# Neural-network predictions for known or invented materials

Q: What does ML-r²SCAN give for Ta4Ra9Sb2O24(0001) in P63/mmc?
A: The ionization energy is 4.26 eV.

Task: estimate the ML-r²SCAN+rVV10 result for the (010) surface of K3(OH)O in P21/c.
Answer: surface energy σ 0.39 J/m2

Q: What does ML-r²SCAN+rVV10 with HSE06 band edges give for Ta2O5 (110) with a Sn (100) overlayer?
A: The n-type SBH is 1.68 eV.

Q: What does ML-r²SCAN give for a-Fe–Ni (64 at.% Fe and 36 at.% Ni) (remark: a learned potential made the glass)?
A: The formation energy E_f is 0.06 eV/atom.

Task: estimate the ML-r²SCAN+rVV10 result for Ba2GeSb2 in P21/c (remark: without LO-TO splitting).
Answer: top zone-centre optical mode 230 1/cm

Q: What does ML-r²SCAN give for ScAs/AlSb (001)?
A: The specific interfacial energy is 0.92 J/m2.

Q: What does ML-r²SCAN+D3 give for melt-quenched amorphous Al–Sb–Te–S (23 at.% Al, 4 at.% Sb, 60 at.% Te and 13 at.% S) (remark: a learned potential made the glass)?
A: The energy of formation is -0.30 eV/atom.

Task: estimate the ML-r²SCAN result for Sn12EuK10 in I-43m.
Answer: average electron effective mass 0.83 m_0

Q: What does ML-r²SCAN give for Pd4Si(010) in Cmmm?
A: The surface energy σ is 1.50 J/m2.

Q: What does ML-r²SCAN+rVV10 with HSE06 band edges give for I-42m Cu2ZnGeSe4 (001)/P42/mnm MgH2 (100), fit 3?
A: The ΔEv (Cu2ZnGeSe4 relative to MgH2) is 2.82 eV.

Task: estimate the ML-r²SCAN result for amorphous Ge82Sc10Al8 oxide (remark: a learned potential made the glass).
Answer: energy of formation -2.29 eV/atom

Task: estimate the ML-r²SCAN+U result for Sr6ScRu(BO3)6 in P-4m2 (at 300 K).
Answer: lattice thermal conductivity κl in the absence of isotopic disorder 2.22 W m-1 K-1